amorphous Ge14Si12Ga6Se68
functional: an ML model of a learned potential
density: 3.69 g/cm³

amorphous S70Mg22Ta8 oxynitride with 38% N
functional: an ML model of a learned potential
density: 3.65 g/cm³

amorphous As24Te67Se9
functional: an ML model of a learned potential
density: 5.46 g/cm³

amorphous Y44Al30Si26 oxide
functional: an ML model of a learned potential
density: 3.88 g/cm³

amorphous Ta36Ti32Si32 oxynitride with 23% N
functional: an ML model of a learned potential
density: 4.98 g/cm³

GaSbTeSe glass (atomic ratio Ga:Sb:Te:Se = 22:3:45:30)
functional: an ML model of a learned potential
density: 5.18 g/cm³

GaGeTeSe glass (atomic ratio Ga:Ge:Te:Se = 11:17:15:57)
functional: an ML model of a learned potential
density: 4.46 g/cm³

Y–Si–Sc–O glass (22.7 at.% Y, 11 at.% Si, 4.2 at.% Sc and 62.2 at.% O)
functional: an ML model of a learned potential
density: 4.34 g/cm³

Si–Sc–La–O–N glass (24.9 at.% Si, 7.9 at.% Sc, 6.7 at.% La, 38.1 at.% O and 22.4 at.% N)
functional: an ML model of a learned potential
density: 3.69 g/cm³

AsSeS glass (atomic ratio As:Se:S = 50:13:37)
functional: an ML model of a learned potential
density: 3.50 g/cm³

amorphous Ta40Al31Si29 oxide
functional: an ML model of a learned potential
density: 4.43 g/cm³

amorphous Si87Ti10Y3 oxide
functional: an ML model of a learned potential
density: 2.30 g/cm³

AsSeS glass (atomic ratio As:Se:S = 9:28:63)
functional: an ML model of a learned potential
density: 2.78 g/cm³

amorphous Si57Al27Sr16 oxide
functional: an ML model of a learned potential
density: 2.74 g/cm³

amorphous As40Ge21Se39
functional: an ML model of a learned potential
density: 4.38 g/cm³

amorphous As89Ti11 oxide
functional: an ML model of a learned potential
density: 3.58 g/cm³

amorphous Ge46Ga9Se45
functional: an ML model of a learned potential
density: 4.73 g/cm³

amorphous Ge15Ga20S54Te11
functional: an ML model of a learned potential
density: 3.48 g/cm³

amorphous Si64Y18Al18 oxide
functional: an ML model of a learned potential
density: 2.82 g/cm³

amorphous As25Ge24S29Se22
functional: an ML model of a learned potential
density: 3.68 g/cm³

PbSiSbTeSe glass (atomic ratio Pb:Si:Sb:Te:Se = 34:10:11:20:25)
functional: an ML model of a learned potential
density: 5.29 g/cm³

amorphous Ge31Ga15Se29Te25
functional: an ML model of a learned potential
density: 4.98 g/cm³

Al–Si–Sc–O–N glass (20.1 at.% Al, 14.9 at.% Si, 5.2 at.% Sc, 44.3 at.% O and 15.6 at.% N)
functional: an ML model of a learned potential
density: 2.93 g/cm³

La–Si–Ti–O–N glass (19.7 at.% La, 13.2 at.% Si, 4.9 at.% Ti, 54.7 at.% O and 7.5 at.% N)
functional: an ML model of a learned potential
density: 4.92 g/cm³

Si–Y–Ta–O glass (24.9 at.% Si, 6.8 at.% Y, 2.4 at.% Ta and 65.9 at.% O)
functional: an ML model of a learned potential
density: 3.13 g/cm³

Si–Ti–O glass (19.3 at.% Si, 14 at.% Ti and 66.7 at.% O)
functional: an ML model of a learned potential
density: 2.77 g/cm³

amorphous Ta48Si26Al26 oxide
functional: an ML model of a learned potential
density: 4.75 g/cm³

amorphous Si83Sr17 oxide
functional: an ML model of a learned potential
density: 2.61 g/cm³

amorphous Si17Ga9Se74
functional: an ML model of a learned potential
density: 3.67 g/cm³

amorphous Ga57As12Se31
functional: an ML model of a learned potential
density: 4.73 g/cm³

amorphous Al63Au32Sc5 oxynitride with 31% N
functional: an ML model of a learned potential
density: 4.34 g/cm³

La–Si–Ta–O–N glass (26.5 at.% La, 13.7 at.% Si, 1.2 at.% Ta, 35.1 at.% O and 23.4 at.% N)
functional: an ML model of a learned potential
density: 5.49 g/cm³